Surrogate-model predictions

Task: estimate the ML-predicted r2SCAN+rVV10 result for hexagonal Tb(0001) on cubic PdCu₃(100).
Answer: work of separation 3.49 J/m²

Q: What does ML-predicted r2SCAN+rVV10 give for P63/mmc Ti2GaN(0001) on Pm-3n Nb3Sn(111)?
A: The work of separation is 3.85 J/m².

Task: estimate the ML-predicted r2SCAN+rVV10 result for trigonal Zr₅Te₆(112̄0) on cubic Rb₂SnCl₆(110) (remark: this method failed a lab check: work of separation).
Answer: work of separation 1.29 J/m²

Task: estimate the ML-predicted r2SCAN+rVV10 result for hexagonal Tm(101̄0) on cubic TmMg(100).
Answer: work of separation 2.26 J/m²

Q: What does ML-predicted r2SCAN+rVV10 give for monoclinic MoO₂(010) on rhombohedral MgPdF₆(0001) (remark: this method failed a lab check: work of separation)?
A: The work of separation is 0.68 J/m².

Q: What does ML-predicted r2SCAN+rVV10 give for hexagonal Pt₂Si₃(0001) on hexagonal Er(0001)?
A: The work of separation is 3.67 J/m².

Task: estimate the ML-predicted r2SCAN+rVV10 result for Cu3Au(111) on LaGaO3(010) (orthorhombic perovskite structure) (remark: this method failed a lab check: a work of adhesion's change between two substrates).
Answer: work of separation 1.69 J/m²

Q: What does ML-predicted r2SCAN+rVV10 give for hexagonal WS₂(0001) on tetragonal HfSiO₄(101)?
A: The work of separation is 0.48 J/m².

Task: estimate the ML-predicted r2SCAN+rVV10 result for orthorhombic TaNi₃(001) on cubic NdHg(110).
Answer: work of separation 2.96 J/m²

Q: What does ML-predicted r2SCAN+rVV10 give for hexagonal Zr₅Al₃C(101̄0) on hexagonal NbB₂(0001)?
A: The work of separation is 4.27 J/m².

Q: What does ML-predicted r2SCAN+rVV10 give for cubic TiRu(110) on tetragonal Bi₂O₂Se(103) (remark: this method failed a lab check: work of separation)?
A: The work of separation is 2.92 J/m².

Task: estimate the ML-predicted r2SCAN+rVV10 result for P6/mmm AlB2(10-12) on Fm-3m Co(111).
Answer: work of separation 3.9 J/m²

Q: What does ML-predicted r2SCAN+rVV10 give for cubic HfMo₂(111) on hexagonal CoSn(202̄1)?
A: The work of separation is 4 J/m².

Task: estimate the ML-predicted r2SCAN+rVV10 result for Y₂Si₂O₇(110) covered by RuAl(110) (remark: this method failed a lab check: a work of adhesion's change between two substrates).
Answer: work of separation 1.15 J/m²

Q: What does ML-predicted r2SCAN+rVV10 give for orthorhombic Cu₂MgSiS₄(010) on orthorhombic Cu₃AsS₄(010)?
A: The work of separation is 0.85 J/m².

Q: What does ML-predicted r2SCAN+rVV10 give for orthorhombic CuSe₂(101) on cubic Co₂MnAl(100)?
A: The work of separation is 2.95 J/m².

Task: estimate the ML-predicted r2SCAN+rVV10 result for tetragonal Ta₄N₅(100) on tetragonal Rb₂CaH₄(001) (remark: this method failed a lab check: work of separation).
Answer: work of separation 0.97 J/m²

Task: estimate the ML-predicted r2SCAN+rVV10 result for trigonal TiSe₂(0001) on rhombohedral NiBr₂(0001) (remark: this method failed a lab check: work of separation).
Answer: work of separation 0.3 J/m²

Q: What does ML-predicted r2SCAN+rVV10 give for Fm-3m NbC(100) on I4/mmm TaNi2(110)?
A: The work of separation is 3.38 J/m².

Task: estimate the ML-predicted r2SCAN+rVV10 result for cubic LaRh₂(100) on orthorhombic Co₂Si(001).
Answer: work of separation 3.42 J/m²

Q: What does ML-predicted r2SCAN+rVV10 give for hexagonal Co(101̄1) on monoclinic SrBi₂O₄(100) (remark: this method failed a lab check: work of separation)?
A: The work of separation is 0.69 J/m².

Task: estimate the ML-predicted r2SCAN+rVV10 result for cubic TaN(100) on cubic PdAs₂(100).
Answer: work of separation 2.35 J/m²

Task: estimate the ML-predicted r2SCAN+rVV10 result for cubic GaAs(100) on orthorhombic Bi₂TeO₅(100).
Answer: work of separation 0.68 J/m²

Q: What does ML-predicted r2SCAN+rVV10 give for cubic YNi₂(110) on hexagonal Ti₂GaN(0001)?
A: The work of separation is 4.35 J/m².